Calculated results with some random noise added

A Mg substitutional on Hf next to a Ga substitutional on Hf (Mg$_{Hf}$–Ga$_{Hf}$) in ordered Hf$_{0.5}$Zr$_{0.5}$O$_2$ [Pc] (ordered alloy) was studied in approximate HSE06 (remark: some electrons of Ga_Hf–Mg_Hf(-5) may be the host's own; Ga_Hf–Mg_Hf(-5) may not be converged; the host may rearrange around Ga_Hf–Mg_Hf(-5); some electrons of Ga_Hf(-3) may be the host's own; the host may rearrange around Ga_Hf(-3)), where its binding energy (positive if they attract) (Ga_Hf(-3) + Mg_Hf(-2) → Ga_Hf–Mg_Hf(-5)) equals -0.87 eV.
A Si substitutional on Al next to a C substitutional on Al (Si$_{Al}$–C$_{Al}$) in alpha-alumina [R-3c] was studied in approximate HSE06, where its binding energy (positive if they attract) (between neutral defects) equals 3.88 eV.
Within approximate HSE06, a Ta substitutional on Hf next to a La substitutional on Hf (Ta$_{Hf}$–La$_{Hf}$) in monoclinic hafnium oxide is found to have a binding energy (positive if they attract) (La_Hf(0) + Ta_Hf(+1) → La_Hf–Ta_Hf(+1)) of 0.31 eV.
A N substitutional on S next to a F substitutional on S (N$_{S}$–F$_{S}$) in 2H-molybdenum disulfide [P6$_3$/mmc] was studied in approximate HSE06, where its binding energy (positive if they attract) (between neutral defects) equals 1.46 eV.